# ML estimates

trigonal PdTi3Se6 (space group P-31c, no. 163) by ML-r2SCAN meta-GGA → estimated E_g 0.00 eV
monoclinic SnGe2I6 (space group C2/m, no. 12) by ML-r2SCAN and r2SCAN+rVV10 → low-frequency dielectric constant 34.2